Surrogate-model predictions

Calculations on vacancy-mediated C diffusion on the O sublattice in tetragonal SnO (P4/nmm, #129) (+2 charge state) with estimated r2SCAN yield a migration barrier of 1.4 eV. With ML-predicted r2SCAN, we obtain for vacancy-mediated P diffusion on the O sublattice in wurtzite BeO (P6_3mc, #186) (-1 charge state) a migration barrier of 5.01 eV. With estimated r2SCAN, we obtain for Zn migration by the vacancy mechanism in NiSi (Pnma) (orthorhombic, on Si's site, paired with a vacancy of Si) a migration barrier of 1.72 eV. With estimated r2SCAN, we obtain for vacancy-mediated In diffusion on the Ti sublattice in rock-salt TiC (Fm-3m, #225) a migration barrier of 5.49 eV. With estimated r2SCAN, we obtain for Te migration by the vacancy mechanism in ZnO (P63mc) (wurtzite, on O's site, paired with a vacancy of O, charge 0) a migration barrier of 2.85 eV. Calculations on vacancy-mediated Mn diffusion on the Ti sublattice in hcp Ti (P6_3/mmc, #194) with ML-predicted r2SCAN yield a migration barrier of 0.72 eV. Calculations on interstitial Pd diffusion in bixbyite Sc2O3 (Ia-3, #206) (neutral) with surrogate r2SCAN yield a migration barrier of 0.99 eV. Calculations on Co migration by the interstitial mechanism in In2O3 (Ia-3) (bixbyite, charge +1) with estimated HSE06 yield a migration barrier of 0.89 eV. Calculations on vacancy-mediated S diffusion on the C sublattice in 4H-SiC (P6_3mc, #186) (+2 charge state) with ML-estimated r2SCAN yield a migration barrier of 4.55 eV. With surrogate r2SCAN, we obtain for interstitial Br diffusion in zinc-blende BAs (F-43m, #216) (+3 charge state) a migration barrier of 2.21 eV. With surrogate r2SCAN, we obtain for interstitial Ge diffusion in α-quartz SiO2 (P3_221, #154) (-2 charge state) a migration barrier of 1.06 eV. Calculations on Cd migration by the interstitial mechanism in Ge (Fd-3m) (diamond-cubic, charge 0) with ML-predicted r2SCAN yield a migration barrier of 0.8 eV. Calculations on B migration by the interstitial mechanism in LiTaO3 (R3c) (rhombohedral, charge +1) with ML-HSE06 yield a migration barrier of 1.29 eV. Calculations on Cr migration by the vacancy mechanism in Ir (Fm-3m) (fcc, on Ir's site, paired with a vacancy of Ir) with ML-predicted r2SCAN yield a migration barrier of 2.37 eV. With ML-predicted r2SCAN, we obtain for K migration by the vacancy mechanism in CoSi2 (Fm-3m) (fluorite-type, on Si's site, paired with a vacancy of Si) a migration barrier of 2.25 eV. Calculations on interstitial N diffusion in β-Ga2O3 (C2/m, #12) (+5 charge state) with ML-estimated r2SCAN yield a migration barrier of 1.78 eV. Calculations on interstitial Ni diffusion in rutile TiO2 (P4_2/mnm, #136) (+4 charge state) with ML-HSE06 yield a migration barrier of 1.85 eV. Calculations on interstitial Al diffusion in Si (+3 charge state) with surrogate r2SCAN yield a migration barrier of 0.99 eV. Calculations on interstitial Ge diffusion in zinc-blende ZnS (F-43m, #216) (+2 charge state) with estimated HSE06 yield a migration barrier of 1.06 eV. With surrogate HSE06, we obtain for interstitial Te diffusion in MgO (+2 charge state) a migration barrier of 1.75 eV. Calculations on interstitial Ge diffusion in rutile SnO2 (P4_2/mnm, #136) (+4 charge state) with ML-predicted r2SCAN yield a migration barrier of 0.51 eV. Calculations on interstitial Sn diffusion in cuprite Cu2O (Pn-3m, #224) (+2 charge state) with ML-r2SCAN yield a migration barrier of 0.72 eV. With surrogate HSE06, we obtain for vacancy-mediated Fe diffusion on the Zn sublattice in ZnSe (+1 charge state) a migration barrier of 1.71 eV. With ML-HSE06, we obtain for vacancy-mediated Te diffusion on the O sublattice in θ-Al2O3 (C2/m, #12) (neutral) a migration barrier of 4.27 eV. Calculations on interstitial vanadium diffusion in rutile GeO2 (P4_2/mnm, #136) (+5 charge state) with ML-predicted r2SCAN yield a migration barrier of 0.94 eV. Calculations on Cd migration by the interstitial mechanism in ZrO2 (P21/c) (monoclinic, charge +2) with ML-estimated r2SCAN yield a migration barrier of 2.16 eV. Calculations on interstitial Sn diffusion in hexagonal La2O3 (P-3m1, #164) (+2 charge state) with ML-predicted HSE06 yield a migration barrier of 1.19 eV. Calculations on interstitial Co diffusion in ZnTe (+1 charge state) with surrogate r2SCAN yield a migration barrier of 0.46 eV. With ML-estimated r2SCAN, we obtain for Au migration by the interstitial mechanism in BN (F-43m) (zinc-blende, charge -1) a migration barrier of 1.43 eV. With ML-predicted r2SCAN, we obtain for interstitial N diffusion in rhombohedral YOF (R-3m, #166) (+3 charge state) a migration barrier of 1.07 eV. Calculations on interstitial F diffusion in GaN (+1 charge state) with ML-predicted r2SCAN yield a migration barrier of 1.72 eV. Calculations on interstitial Mg diffusion in ordered zinc-blende SiGe (F-43m, #216) (neutral) with ML-predicted r2SCAN yield a migration barrier of 1.41 eV.